Machine-learning estimates, not calculations

Compound  Functional  Remark  Result
I4/mmm TaNi2(110) on Pm-3m SrTl(111)  ML-predicted r²SCAN+rVV10  -  work per unit area to separate the interface into two free surfaces 2.16 J/m^2
film of hexagonal Cr2AlC(0001) on orthorhombic NiSi(111)  ML-predicted r²SCAN+rVV10  -  work per unit area to separate the interface into two free surfaces 4.92 J/m^2
film of tetragonal V3S(101) on cubic Ir(111)  ML-predicted r²SCAN+rVV10  -  work per unit area to separate the interface into two free surfaces 4.78 J/m^2
film of trigonal CaMg2N2(10-11) on tetragonal KN3(112)  ML-predicted r²SCAN+rVV10  -  work per unit area to separate the interface into two free surfaces 0.49 J/m^2
interface between V(110) and ReO3(110)  ML-predicted r²SCAN+rVV10  this method has passed no lab check, and failed one on pairs that react  reversible work per unit area to separate the interface into two free surfaces 3.84 J/m^2
film of hexagonal Hf5Ge3(10-10) on tetragonal Sr2ZnN2(001)  ML-predicted r²SCAN+rVV10  this method failed a lab check: work of separation  work per unit area to separate the interface into two free surfaces 1.77 J/m^2
film of orthorhombic W2C(010) on hexagonal Pt2Ge(10-10)  ML-predicted r²SCAN+rVV10  -  work per unit area to separate the interface into two free surfaces 4.05 J/m^2
film of hexagonal Zr2InN(10-10) on orthorhombic Ni3B(001)  ML-predicted r²SCAN+rVV10  -  work per unit area to separate the interface into two free surfaces 2.95 J/m^2
Pm-3m TiRe(100) on Fm-3m BaTe(100)  ML-predicted r²SCAN+rVV10  this method failed a lab check: work of separation  work per unit area to separate the interface into two free surfaces 1.55 J/m^2
film of rhombohedral Sb(0001) on orthorhombic Zr2Se(010)  ML-predicted r²SCAN+rVV10  -  work per unit area to separate the interface into two free surfaces 1.53 J/m^2
film of tetragonal MoO2(100) on cubic LiF(100)  ML-predicted r²SCAN+rVV10  this method failed a lab check: work of separation  work per unit area to separate the interface into two free surfaces 0.17 J/m^2
film of cubic Ni(100) on tetragonal Ta2Se(001)  ML-predicted r²SCAN+rVV10  -  work per unit area to separate the interface into two free surfaces 1.7 J/m^2
film of cubic ZrRu(100) on orthorhombic VB(010)  ML-predicted r²SCAN+rVV10  -  work per unit area to separate the interface into two free surfaces 5.45 J/m^2
film of trigonal PdTe2(0001) on hexagonal Os(0001)  ML-predicted r²SCAN+rVV10  -  work per unit area to separate the interface into two free surfaces 2.27 J/m^2
interface between Ce(001) and polar orthorhombic hafnia-type ZrO2(110)  ML-predicted r²SCAN+rVV10  this method failed a lab check: a work of adhesion's change between two substrates  reversible work per unit area to separate the interface into two free surfaces 1.88 J/m^2
film of hexagonal Mg(10-11) on trigonal CaMg2Sb2(10-11)  ML-predicted r²SCAN+rVV10  this method failed a lab check: work of separation  work per unit area to separate the interface into two free surfaces 0.66 J/m^2